Properties predicted by machine learning.

We ran an ML model of a learned potential on a-SiO2–TiO2 (62 mol% SiO2, 38 mol% TiO2) and found that its specific mass is 2.69 g/cm³. When interstitial H (H_i) in Ca4TiMoO8 (I4/mmm) is calculated with an ML model of the study of a defect (r2SCAN, against HSE06's band edges) (remark: further charges may be stable), the defect formation energy at mid-gap under the most favorable growth conditions is 0.74 eV. When a film of TiPt3 on silicon(110), with segregated In is calculated with ML-r2SCAN, the interfacial energy γ is 0.11 J m-2. When BiGeC2NH8Pd4 (P2_1) is calculated with ML-HSE06, the estimated E_gap is 0.10 eV. We ran ML-r2SCAN on Sr4Ca2NdAgHf8O24 (Pm) and found that its r2SCAN-BTE orientationally averaged lattice thermal conductivity at 300 K in the isotopically pure limit is 1.95 W/m·K. When a-Al3Sb12Te7S78 (at.%) is calculated with ML-r2SCAN with HSE06's shift (remark: a learned potential made the glass; this method failed a lab check), the estimated Tauc bandgap Eg is 1.59 eV. When monolayer BiOBr on In(101) is calculated with ML-r2SCAN+rVV10, the ideal work of separation (unrelaxed) is 0.31 J m-2. When a Se self-interstitial (Se_i) in La3YH8Se2 (R-3m) (in the growth regime where the defect forms most readily) is calculated with ML-r2SCAN with HSE06 band edges (remark: further charges may be stable), the formation energy with the Fermi level at midgap is 3.63 eV. We ran ML-r2SCAN on Pd2Ni2Ge (P4/mmm) and found that its ΔEf is -0.21 eV per atom. When a-SnO2–MgO–Ga2O3–In2O3 (50 mol% SnO2, 36.4 mol% MgO, 6.8 mol% Ga2O3, 6.8 mol% In2O3) is calculated with ML-r2SCAN (remark: a learned potential made the glass), the static dielectric constant is 13.5. When LiPd3 (P4_2/mnm) is calculated with ML-r2SCAN, quasi-harmonic to first order, the average linear CTE at 300 K (r2SCAN) is 15.5 ×10⁻⁶ K⁻¹. We ran ML-r2SCAN on Ca2HfO4 (C2/m) and found that its conduction-band effective mass is 0.68 mₑ. We ran ML-r2SCAN+rVV10 with HSE06 band edges on the bismuth oxychloride (001)/Pb2ZrTiS6(110) [I4mm] [perovskite (100)] interface and found that its valence band step from the substrate to the film is -3.05 eV. When amorphous As80La20 oxynitride with 15% N is calculated with ML-r2SCAN with HSE06's shift (remark: a learned potential made the glass; this method failed a lab check), the estimated Tauc bandgap Eg is 4.00 eV. We ran ML-r2SCAN on Ca10Ru6Pt15Rh5 (Fm-3m) and found that its estimated E_gap is 0.00 eV. We ran ML-r2SCAN+rVV10 with HSE06 band edges on Fm-3m Rb2Se(111) on R-3c NaNO3(10-11) and found that its valence band step from the substrate to the film is 3.64 eV. We ran ML-HSE06 on AgBeCl3 (R3m) and found that its estimated E_gap is 4.67 eV. When the Ba2ZnN2(001)/Sr2PdO3(001) interface is calculated with ML-r2SCAN+rVV10 with HSE06 band edges, the valence band step from the substrate to the film is 1.09 eV. When the (210) surface plane of Ba2PdH4 (Pnma) is calculated with ML-r2SCAN+rVV10, the E_vac − E_VBM is 3.51 eV. We ran ML-r2SCAN on La3Ir2In4 (P-6) and found that its estimated E_gap is 0.00 eV. We ran ML-r2SCAN+rVV10 with HSE06 band edges on the barium fluoride (111)/neodymium oxychloride (001) interface (remark: 4f levels left out) and found that its valence band step from the substrate to the film is -2.06 eV. When the (113) surface of Y5Mg4Au (P4/mmm) is calculated with ML-r2SCAN, the workfunction is 3.37 eV. We ran ML-r2SCAN on the (0001) surface plane of CsK2LuNb2O8 (P-3) and found that its OH adsorption energy (r2SCAN) is 2.35 eV. We ran ML-r2SCAN+rVV10 with HSE06 band edges on a niobium diboride (10-11) contact to t-ZrO2(100) (remark: this method failed a lab check) and found that its electron barrier height is 1.64 eV.